Ga2Rb2As4Se7O7 [P1, No. 1]; ML-r2SCAN meta-GGA; θ_D (from mean phonon frequency) 473 K
InBaRbP2 [P2221, No. 17]; ML-r2SCAN+rVV10; θ_D (from mean phonon frequency) 270 K
HfTa(SbO4)3 [R3c]; ML-r2SCAN meta-GGA; θ_D (from mean phonon frequency) 747 K
TiCrO3 [C2, No. 5]; ML-r2SCAN+U; θ_D (from mean phonon frequency) 762 K
Cu2ZnMg [Pmmm]; ML-r2SCAN meta-GGA; θ_D (from mean phonon frequency) 314 K
Zn2Ca15Ge4Te6O3 [P1, No. 1]; ML-r2SCAN+rVV10; θ_D (from mean phonon frequency) 319 K
ZnTeO4 [Imma, No. 74]; ML-r2SCAN+U; θ_D (from mean phonon frequency) 723 K
MoTlAt3Br3 [R-3, No. 148]; ML-r2SCAN+U+rVV10; θ_D (from mean phonon frequency) 174 K
Pb2SF2 [R-3m, No. 166]; ML-r2SCAN+rVV10; θ_D (from mean phonon frequency) 269 K
Ca10V3O24As3F2 [P-6, No. 174]; ML-r2SCAN meta-GGA; θ_D (from mean phonon frequency) 697 K
C5H8N2S [Cmcm, No. 63]; ML-r2SCAN+rVV10; θ_D (from mean phonon frequency) 2153 K
Ra4SbAsSe [I4mm, No. 107]; ML-r2SCAN+rVV10; θ_D (from mean phonon frequency) 144 K